Surrogate-model predictions

| Crystal | Functional | Remark | Ideal work of separation [J/m2] |
|---|---|---|---|
| tetragonal Hf2Si (211)/β-Li3Sb (100) interface | ML-r²SCAN+rVV10 | this method failed a lab check: work of separation | 1.61 |
| β-ThCl4 (100)/hexagonal CdSe (10-10) interface | ML-r²SCAN+rVV10 | - | 0.18 |
| P6/mmm TiB2(10-11) on Fm-3m Al(100) | ML-r²SCAN+rVV10 | - | 2.88 |
| t-ZrO2 (100)/tetragonal NiSi3P4 (100) interface | ML-r²SCAN+rVV10 | - | 0.71 |